Estimated by a model fitted to DFT

Task: estimate the ML-DFT (r2SCAN) result for antimony diffusing interstitially in ZnSe [F-43m] (zinc-blende, singly positive).
Answer: migration barrier 0.68 eV

Q: What does ML-predicted DFT (r2SCAN) give for ruthenium diffusing interstitially in HfSiO4 [I4_1/amd] (zircon-type, net charge 0)?
A: The migration barrier is 0.97 eV.

Task: estimate the ML-predicted DFT (r2SCAN) result for diffusion of carbon-site yttrium via carbon vacancies in C [Fd-3m] (diamond-cubic, net charge 0).
Answer: migration barrier 9.25 eV

Q: What does ML-DFT (r2SCAN) give for Mo migration by the interstitial mechanism in ZnS [F-43m] (zinc-blende, charge +1)?
A: The migration barrier is 0.94 eV.

Q: What does ML-predicted hybrid DFT (HSE06) give for S migration by the vacancy mechanism in ZnTe [F-43m] (zinc-blende, on Te's site, paired with a vacancy of Te, charge 0)?
A: The migration barrier is 2.02 eV.

Q: What does ML-estimated DFT (r2SCAN) give for selenium diffusing interstitially in GaN [P6_3mc] (wurtzite, net charge 0)?
A: The migration barrier is 1.23 eV.

Q: What does surrogate DFT (r2SCAN) give for gallium diffusing interstitially in LaAlO3 [R-3c] (rhombohedral, singly positive)?
A: The migration barrier is 1.3 eV.

Q: What does surrogate DFT (r2SCAN) give for germanium diffusing interstitially in BN [F-43m] (zinc-blende, singly positive)?
A: The migration barrier is 2.26 eV.

Task: estimate the ML-estimated DFT (r2SCAN) result for P migration by the vacancy mechanism in Ni [Fm-3m] (fcc, on Ni's site, paired with a vacancy of Ni).
Answer: migration barrier 1.19 eV

Q: What does ML-estimated DFT (r2SCAN) give for tin diffusing interstitially in Sc2O3 [Ia-3] (bixbyite, doubly positive)?
A: The migration barrier is 1.55 eV.

Task: estimate the surrogate hybrid DFT (HSE06) result for Re migration by the interstitial mechanism in YF3 [Pnma] (orthorhombic, charge 0).
Answer: migration barrier 1.28 eV

Task: estimate the estimated DFT (r2SCAN) result for Mo migration by the interstitial mechanism in AlAs [F-43m] (zinc-blende, charge +1).
Answer: migration barrier 1.34 eV

Q: What does ML-predicted hybrid DFT (HSE06) give for antimony diffusing interstitially in CdTe [F-43m] (zinc-blende, triply positive)?
A: The migration barrier is 1.08 eV.

Task: estimate the estimated DFT (r2SCAN) result for Co migration by the interstitial mechanism in La2O3 [P-3m1] (hexagonal, charge +3).
Answer: migration barrier 1.5 eV

Task: estimate the ML-DFT (r2SCAN) result for Be migration by the interstitial mechanism in BAs [F-43m] (zinc-blende, charge 0).
Answer: migration barrier 1.07 eV

Task: estimate the ML-estimated DFT (r2SCAN) result for cobalt diffusing interstitially in GaP [F-43m] (zinc-blende, doubly positive).
Answer: migration barrier 0.72 eV

Q: What does estimated hybrid DFT (HSE06) give for In migration by the vacancy mechanism in SiC [P63mc] (4H, on Si's site, paired with a vacancy of Si, charge 0)?
A: The migration barrier is 6.27 eV.

Q: What does ML-DFT (r2SCAN) give for zirconium diffusing interstitially in GaAs [F-43m] (zinc-blende, net charge 0)?
A: The migration barrier is 1.62 eV.

Q: What does estimated DFT (r2SCAN) give for chromium diffusing interstitially in Y3Al5O12 [Ia-3d] (garnet, net charge 0)?
A: The migration barrier is 0.67 eV.

Q: What does ML-predicted DFT (r2SCAN) give for N migration by the interstitial mechanism in SnO2 [P42/mnm] (rutile, charge -1)?
A: The migration barrier is 1.53 eV.

Q: What does estimated DFT (r2SCAN) give for silicon diffusing interstitially in ZrO2 [P4_2/nmc] (tetragonal, net charge 0)?
A: The migration barrier is 1.31 eV.

Q: What does ML-predicted DFT (r2SCAN) give for Cd migration by the interstitial mechanism in HfO2 [P21/c] (monoclinic, charge +1)?
A: The migration barrier is 2.41 eV.

Q: What does estimated hybrid DFT (HSE06) give for tungsten diffusing interstitially in YOF [R-3m] (rhombohedral, singly positive)?
A: The migration barrier is 2.02 eV.

Q: What does surrogate DFT (r2SCAN) give for diffusion of oxygen-site carbon via oxygen vacancies in GeO2 [P3_121] (α-quartz, doubly positive)?
A: The migration barrier is 2.79 eV.

Q: What does ML-predicted DFT (r2SCAN) give for Te migration by the vacancy mechanism in BeO [P63mc] (wurtzite, on O's site, paired with a vacancy of O, charge +2)?
A: The migration barrier is 4.12 eV.

Task: estimate the estimated DFT (r2SCAN) result for diffusion of titanium-site lutetium via titanium vacancies in TiC [Fm-3m] (rock-salt).
Answer: migration barrier 5.43 eV

Task: estimate the ML-estimated DFT (r2SCAN) result for diffusion of nickel-site silver via nickel vacancies in NiSi2 [Fm-3m] (fluorite-type).
Answer: migration barrier 3.46 eV

Task: estimate the ML-estimated DFT (r2SCAN) result for diffusion of nitrogen-site zinc via nitrogen vacancies in TaN [P-6m2] (WC-type).
Answer: migration barrier 4.75 eV

Task: estimate the ML-estimated hybrid DFT (HSE06) result for manganese diffusing interstitially in ordered Si0.5Ge0.5 [F-43m] (ordered zinc-blende, doubly positive).
Answer: migration barrier 0.79 eV

Task: estimate the surrogate DFT (r2SCAN) result for diffusion of molybdenum-site phosphorus via molybdenum vacancies in Mo [Im-3m] (bcc).
Answer: migration barrier 1.44 eV

Task: estimate the surrogate hybrid DFT (HSE06) result for Mo migration by the interstitial mechanism in InP [F-43m] (zinc-blende, charge +1).
Answer: migration barrier 1.13 eV

Task: estimate the ML-estimated DFT (r2SCAN) result for platinum diffusing interstitially in LiTaO3 [R3c] (rhombohedral, net charge 0).
Answer: migration barrier 1.25 eV